To the reader: each result here is what a machine-learned model estimates the named functional would give, not a calculation or measurement. Some random noise has been added.

With the ML-estimated HSE06 functional, the binding energy (energy released when two neutral defects form a neutral pair) for β-Ga2O3 containing Be at a site normally held by Ga and one Sc atom in an interstitial position as nearest neighbours works out to about 4.8 eV.
Using ML-estimated HSE06, we find that the pairing energy (isolated neutral defects minus neutral pair, positive if bound) for Ru on the Si sublattice as a nearest neighbour of substitutional Na on the Si site in orthorhombic Si2N2O is 3.4 eV.
The short answer is that the ML-estimated r2SCAN segregation energy (dopant energy at the best interface site minus that inside the semiconductor) for a single Cu interstitial at the interface of SiGe(110) with an overlayer of NiSi (MnP type) (remark: an idealized interface) is about -1.99 eV.
Property: work of separation after relaxation; system: Al-ended 211 MAX-type Ti2AlC(0001) covered first with H at a dose of 5.2e14 cm^-2 and then with Ca(111) (remark: this method has passed no lab check, and failed one on pairs that react); ML-estimated r2SCAN+rVV10 value: about 1.33 J/m².
When the interface between Mg(0001) and FeB-type TiB(210) containing O at 8.9 atoms per nm² (remark: this method has passed no lab check, and failed one on pairs that react) is treated with ML-estimated r2SCAN+rVV10, the relaxed work of separation (cost per unit area of detaching the film, with the impurity on the more favourable face) is 1.16 J/m².
